Predictions of a model fitted to DFT for known or invented materials.

Within ML-DFT-HSE06, C16H16ClNO2 (P-1) is found to have an estimated band-gap energy of 3.77 eV. Within ML-DFT-r2SCAN, the (211) surface of MgNiPdGa (F-43m) is found to have a WF of 4.05 eV. Within ML-DFT-r2SCAN, the (2-1-13) face of Lu-Mg-Tl compound Lu3Mg7Tl4 (P-3, trigonal) is found to have a WF of 3.80 eV. a-As29Ge9Sb7Se55 was studied in ML-r²SCAN with HSE06's shift (remark: a learned potential made the glass; this method failed a lab check), where its estimated Tauc gap equals 1.51 eV. Zn2GeP2Se (I-4m2) was studied in ML-DFT-r2SCAN, where its optical dielectric constant calculated with r2SCAN equals 9.3. Within ML-DFT-r2SCAN, the V-Ta compound V5Ta3 (I4/mcm, tetragonal) is found to have a K_0 of 178 GPa. the monolayer MoSi2N4/As (01-12) interface was studied in ML-r²SCAN+rVV10 with HSE06 band edges (remark: this method failed a lab check), where its Schottky barrier height for electrons equals 0.78 eV. Within ML-r²SCAN+rVV10, BaHgSnAs (I4/mmm) is found to have an estimated band-gap energy of 0.00 eV. NiIn9Sc7CaTe18 (I4/mmm, tetragonal) was studied in ML-r²SCAN+rVV10, where its K_0 equals 45.0 GPa. Within ML-DFT-r2SCAN, a largely disordered La3Cd/amorphous ZrO2 stack, with 2 interfacial O atoms per nm² (remark: a learned potential made the glass) is found to have a work of separation with slabs frozen at the interface geometry of 4.33 J/m^2. Within ML-r²SCAN+rVV10, the (0001) face of platinum tungsten selenide (PtWSe4) (P3m1, trigonal) is found to have a specific surface energy of 0.19 J/m^2. The (001) face of Fe2GeS4 (iron thiogermanate) (P-42m, tetragonal) (from the bulk band edges) was studied in ML-r²SCAN+rVV10, where its valence band maximum below the vacuum level equals 5.57 eV. Within ML-DFT-r2SCAN, the (100) face of cesium hafnium telluride (Cs2HfTe3) (Cmcm, orthorhombic) is found to have a valence band maximum below the vacuum level of 3.46 eV. strontium scandium niobium oxide (Sr4ScNb3O12) (I4/mmm, tetragonal) was studied in ML-DFT-HSE06, where its estimated band-gap energy equals 0.00 eV. ZrMoGa3 (Cm) was studied in ML-DFT-r2SCAN, where its enthalpy of formation equals -0.39 eV per atom. Within ML-r²SCAN+rVV10, amorphous Ge52Ti34Zr11Nb3 oxide (remark: a learned potential made the glass) is found to have an E-modulus of 73 GPa. a C8H11NO3S2(001) slab (P-1, triclinic) was studied in ML-DFT-r2SCAN, where its specific surface energy equals 0.06 J/m^2. gallium aluminum germanide (Ga4Al3Ge) (I422, tetragonal) was studied in ML-r²SCAN, quasi-harmonic to first order, where its r²SCAN orientation-averaged coefficient of linear thermal expansion at 300 K equals 22.2 ppm/K. The (112) face of Ru-Ir compound RuIr3 (I4/mmm, tetragonal) was studied in ML-DFT-r2SCAN, where its DFT-r2SCAN adsorption energy of atomic hydrogen equals -0.56 eV. NbAs (I41md) was studied in ML-DFT-r2SCAN, where its estimated band-gap energy equals 0.00 eV. Within ML-DFT-r2SCAN, a Ta2Ni contact on SiGe (100) is found to have an interfacial energy of 0.39 J/m^2. cesium platinum oxide (Cs3PtO4) (I4/mmm, tetragonal) was studied in ML-DFT-HSE06, where its estimated band-gap energy equals 2.02 eV. Within ML-DFT-r2SCAN, the Sr-La-Rh compound SrLaRh (R-3m, rhombohedral) is found to have a bulk resistivity at room temperature of 33.4 μΩ-cm. NaBr (100) on top of La2O2S (0001), lattice match 2 was studied in ML-r²SCAN+rVV10 with HSE06 band edges, where its VBM of NaBr relative to La2O2S equals -1.05 eV.